Neither calculated nor measured, every value below is a machine-learned model's estimate of what the named method would find. Some random noise has been added.

The value we adopt for the ML-estimated r2SCAN energy of segregation (dopant at the optimal interface site minus dopant in the semiconductor) of the amorphous Ti0.8Si0.2O2/SiGe(001) heterointerface hosting a single O interstitial (remark: an idealized interface; a learned potential made the glass) is -1.3 eV.
Modelling Ni substituting for Zn directly beside one In atom in place of a host Zn atom in ZnO (P63mc) (remark: all defects neutral) with ML-estimated HSE06, one finds that the pairwise binding energy is about 0.5 eV.
We report the ML-estimated HSE06 pair binding energy (neutral charge states, negative if unbound) for a pair of adjacent defects in Ge (Fd-3m) comprising interstitial Cr and the S interstitial as about 1.1 eV.
Note on an interstitial Au atom at the interface of Sr5Ge3 (relaxed from COD 8101451) on Si(110) (remark: an idealized interface): dopant segregation energy with ML-estimated r2SCAN is about -3.2 eV.
With exchange and correlation described by ML-estimated r2SCAN, the work of adhesion (energy per area to part the interface into relaxed surfaces, leaving the impurity where the energy is lower) for Al3Sc(111) on rhombohedral trifluoride-type AlF3(01-12) with N at a dose of 1.2e15 cm^-2 trapped beneath the film (remark: not checked against measurements) is 0.75 J/m2.
